Values estimated by a neural network for known or invented materials (not first-principles results)

Ti$_6$O in P-31m, no. 162 by ML-r2SCAN → resistivity at 300 K 65 μΩ cm